# Properties predicted by machine learning for real and hypothetical materials

We ran ML-r2SCAN on Ti₃WGe₄Sb₂Se₂ (No. 99) and found that its modulus of rigidity (G) is 84 GPa.